Machine-learning estimates

ML-r2SCAN on a learned potential's paths gives O migration by the vacancy mechanism in Bi2O2S in I4/mmm (charge: -2, path: the easiest) a migration energy of 0.35 eV.

ML-r²SCAN predicts that a RbKPbF₆(103) slab in No. 136 has a surface energy of 0.24 J m⁻².